Predictions of a model fitted to DFT (not simulated directly)

We ran ML-DFT (r2SCAN) on the Ni–Sn exchange defect in NiSn9Pt2 (space group C2) (charge: 0) and found that its E_f (close antisite pair) is 1.98 eV.
When the Si–Lu exchange defect in LuCo2Si2 (space group I4/mmm) (charge: 0) is calculated with ML-DFT (r2SCAN), the E_f (close antisite pair) is 5.41 eV.
We ran ML-DFT (r2SCAN) on the Au–Y exchange defect in Zr2Y3Au (space group R-3m) (charge: 0) and found that its E_f (close antisite pair) is 1.75 eV.
When Ga and Mn on each other's sites in AcMnGa (space group Pnma) (charge: 0) is calculated with ML-DFT (r2SCAN), the E_f (close antisite pair) is 0.50 eV.
When the Pd–Zn exchange defect in La2ZnPdO6 (space group I4mm) (charge: 0) is calculated with ML-DFT (r2SCAN), the E_f (close antisite pair) is 0.75 eV.
When Al and W on each other's sites in Al2WO5 (space group P-1) (charge: 0) is calculated with ML-DFT (r2SCAN), the E_f (close antisite pair) is 1.42 eV.
We ran ML-DFT (r2SCAN) on the Cu–Ni exchange defect in NiCu2 (space group P6/mmm) (charge: 0) and found that its E_f (close antisite pair) is -0.02 eV.
We ran ML-r²SCAN+rVV10 on Ag and Mg on each other's sites in Ag2MgSiTe4 (space group I-42m) (charge: 0) and found that its E_f (close antisite pair) is 0.10 eV.
We ran ML-DFT (r2SCAN) on the Er–Y exchange defect in Sm2ErYP4 (space group P2/m) (charge: 0) and found that its E_f (close antisite pair) is -0.01 eV.
When the Ba–Si exchange defect in Ba31Si12 (space group P321) (charge: 0) is calculated with ML-DFT (r2SCAN), the E_f (close antisite pair) is 2.03 eV.
When the Al–As exchange defect in Ba3SrAl2As4 (space group I4/m) (charge: 0) is calculated with ML-DFT (r2SCAN), the E_f (close antisite pair) is 1.97 eV.
When Ru and Si on each other's sites in DyZr3Si14Ru5 (space group Cmce) (charge: 0) is calculated with ML-DFT (r2SCAN), the E_f (close antisite pair) is 2.36 eV.
We ran ML-r²SCAN+rVV10 on the Al–Ge exchange defect in LiAl2Ge2Te2Se (space group P-1) (charge: 0) and found that its E_f (close antisite pair) is 0.90 eV.
When the Ti–Mn exchange defect in MnTi2N3 (space group Cm) (charge: 0) is calculated with ML-DFT (r2SCAN), the E_f (close antisite pair) is -0.09 eV.
We ran ML-r²SCAN+rVV10 on Cu and Al on each other's sites in CuAlSe2 (space group I-42d) (charge: 0) and found that its E_f (close antisite pair) is 1.25 eV.
When the Pd–Se exchange defect in palladium diselenide (PdSe2) (space group Pbca) (charge: 0) is calculated with ML-r²SCAN+rVV10, the E_f (close antisite pair) is 2.43 eV.
We ran ML-DFT (r2SCAN) on the Ag–As exchange defect in Ag3AsSe4 (space group Pmn2_1) (charge: 0) and found that its E_f (close antisite pair) is 2.11 eV.
When the Ti–Cu exchange defect in Ti3CuSi8 (space group Pm-3m) (charge: 0) is calculated with ML-DFT (r2SCAN), the E_f (close antisite pair) is 1.60 eV.
We ran ML-DFT (r2SCAN) on the Cl–Ac exchange defect in Ac2ClF5 (space group Immm) (charge: 0) and found that its E_f (close antisite pair) is 6.97 eV.
When the Ge–Zn exchange defect in zinc orthogermanate (Zn2GeO4) (space group P4_122) (charge: 0) is calculated with ML-DFT (r2SCAN), the E_f (close antisite pair) is 0.89 eV.
We ran ML-DFT (r2SCAN) on the Pt–Sn exchange defect in PtSn (space group Pnma) (charge: 0) and found that its E_f (close antisite pair) is 2.77 eV.
When Ta and W on each other's sites in W4Ta2C5 (space group C2/m) (charge: 0) is calculated with ML-DFT (r2SCAN), the E_f (close antisite pair) is -0.19 eV.
When Ca and Ti on each other's sites in Ca2Ti3O8 (space group C2/m) (charge: 0) is calculated with ML-DFT (r2SCAN), the E_f (close antisite pair) is 2.40 eV.
We ran ML-DFT (r2SCAN) on the Zr–Pt exchange defect in Zr3Pt4Sb4 (space group Cm) (charge: 0) and found that its E_f (close antisite pair) is 4.33 eV.
When the Zn–Pt exchange defect in Ta3Zn3SiAg2Pt15 (space group P4/mmm) (charge: 0) is calculated with ML-DFT (r2SCAN), the E_f (close antisite pair) is 0.58 eV.
We ran ML-DFT (r2SCAN) on the Ca–Sn exchange defect in Ca4SnO6 (space group R-3c) (charge: 0) and found that its E_f (close antisite pair) is 2.50 eV.
We ran ML-DFT (r2SCAN) on Ir and Y on each other's sites in Y2Ir2O7 (space group Fd-3m) (charge: 0) and found that its E_f (close antisite pair) is 3.36 eV.
We ran ML-DFT (r2SCAN) on the Mg–Zn exchange defect in YMgZn17 (space group R3m) (charge: 0) and found that its E_f (close antisite pair) is 0.08 eV.
When Ta and Ho on each other's sites in Ho3Ta2C5 (space group R-3m) (charge: 0) is calculated with ML-DFT (r2SCAN), the E_f (close antisite pair) is 1.58 eV.
When Pt and Sn on each other's sites in SnPt2O6 (space group C2/c) (charge: 0) is calculated with ML-DFT (r2SCAN), the E_f (close antisite pair) is 0.26 eV.
We ran ML-r²SCAN+rVV10 on Hf and Rb on each other's sites in Rb2Hf2CuAgSe6 (space group R-3m) (charge: 0) and found that its E_f (close antisite pair) is 3.25 eV.
We ran ML-DFT (r2SCAN) on the Zr–Cu exchange defect in ZrCu3 (space group Pmmn) (charge: 0) and found that its E_f (close antisite pair) is 1.84 eV.